Surrogate-model predictions

Formula, Symmetry, System, Method, Migration barrier [eV]
orthorhombic NiSi, -, diffusion of the La_Si-V_Si complex, ML-estimated r2SCAN, 2.25
bixbyite In2O3, -, "diffusion of the Re_In-V_In complex, -3 charge state", ML-estimated r2SCAN, 2.8
4H-CSi, -, "diffusion of the Nb_Si-V_Si complex, neutral", estimated HSE06, 5.25
polar orthorhombic HfO2, -, "interstitial indium diffusion, +3 charge state", surrogate r2SCAN, 2.21
zinc-blende AsB, -, "diffusion of the C_B-V_B complex, neutral", ML-predicted r2SCAN, 3.76
C, Fd-3m, "Ti migration by the interstitial mechanism, diamond-cubic, charge +1", ML-estimated r2SCAN, 2.04
Al2O3, C2/m, "Cu migration by the interstitial mechanism, θ-phase, charge +2", estimated HSE06, 0.28
fluorite-type CaF2, -, "diffusion of the Ga_F-V_F complex, -1 charge state", ML-r2SCAN, 2.22